1. amorphous In47Mg40Ag13 oxide: ML-r2SCAN with HSE06's shift (remark: a learned potential made the glass; this method failed a lab check) estimated Tauc-plot optical bandgap 2.3 eV
2. a-Si0.78B0.14Ca0.08O1.023N0.551: ML-r2SCAN with HSE06's shift (remark: a learned potential made the glass; this method failed a lab check) estimated Tauc-plot optical bandgap 5.4 eV
3. amorphous Sn57Zr43 oxide: ML-r2SCAN with HSE06's shift (remark: a learned potential made the glass; this method failed a lab check) estimated Tauc-plot optical bandgap 3.6 eV
4. a-Si0.85Ca0.15O0.653N0.798: ML-r2SCAN with HSE06's shift (remark: a learned potential made the glass; this method failed a lab check) estimated Tauc-plot optical bandgap 5.0 eV